nickel tin arsenide (Ni<sub>6</sub>SnAs) (P4/mmm, no. 123), neutral As-site vacancy, under arsenic-rich conditions / ML-r²SCAN / formation energy 2.24 eV